| Formula | Method | Remark | Electron barrier [eV] |
|---|---|---|---|
| Fm-3m Al(100) on I4/m Ga2Te5(101) | ML-r2SCAN+rVV10 with HSE06 band edges | this method failed a lab check | 0.60 |